Ir2C3 (P63/mmc) | ML-r²SCAN | heat of formation with spin-orbit effects included 0.16 eV/atom
hexagonal VNi3Pt (No. 191) | ML-r²SCAN | −ε′/ε″ (633 nm) 0.23
Ca4InGa (C2/c) | ML-r²SCAN | spectral extent of optical hyperbolicity 0.000 eV
tetragonal Zr5Al3C2 (No. 139) | ML-r²SCAN | spectral position of the reflectivity minimum 532 nm
orthorhombic BaAu2GeSe4 (No. 23) | ML-r²SCAN+rVV10 and r²SCAN | IR intensity of the most intense mode 234 km/mol
LaYSi12 (P4/mmm) | ML-r²SCAN | intensity reflection coefficient at 633 nm 63.5 %
monoclinic SrPd2F8 (No. 12) | ML-r²SCAN and HSE06 | highest polar longitudinal optical phonon frequency 654 cm⁻¹
orthorhombic RbCuAgF4 (No. 62) | ML-HSE | predicted band gap including spin-orbit coupling 3.66 eV
monoclinic LaMnTeO6 (No. 15) | ML-r²SCAN | atomization energy per atom 5.20 eV/atom
orthorhombic BaB4Se7 (No. 31) | ML-r²SCAN shifted to the HSE06 gap | direct-transition absorption onset at α = 10 × 10⁴ cm⁻¹ 3.80 eV
rhombohedral ScGa(AlO3)2 (No. 148), 300 K | ML-r²SCAN | anharmonic phonon line width in % of frequency (heat-capacity-weighted average) 1.35
triclinic C9H11Cl3S2O3 (No. 2) | ML-r²SCAN+SOC | conduction-band spin splitting Δc 0.0 meV
Ba2Ga2O5 (P21/c) | ML-r²SCAN | Frohlich constant for electrons 2.39
Ag2TeO3 (C2/m) | ML-r²SCAN+rVV10 shifted to the HSE06 gap | constringence 16.0
tetragonal ZnAg2SnHg4S8 (No. 121) | ML-r²SCAN+rVV10 and r²SCAN | maximum piezoelectric energy-harvesting figure of merit (FOM) 3.43 GPa
tetragonal CaAlCr2O8 (No. 119) | ML-r²SCAN+U | ρ0λ along the best axis 151 ×10⁻¹⁶ Ω m²